Surrogate-model predictions

compound & theory & remark & work of separation [J/m²] \\
\hline
cadmium(0001) on top of titanium dioxide (001) (anatase structure) & surrogate r2SCAN+rVV10 & this method failed a lab check: a work of adhesion's change between two substrates & 0.53 \\